Machine-learning estimates for real and hypothetical materials (not first-principles results).

At the ML-DD-r²SCANH with spin-orbit coupling level, Cs(SO2)(RuF6) (space group No. 14) shows an Eg^dir − Eg (DD-r2SCANH) of 0.000 eV. At the ML-DD-r²SCANH with spin-orbit coupling level, Zn2GdTaO6 (space group No. 14) shows an Eg^dir − Eg (DD-r2SCANH) of 0.036 eV.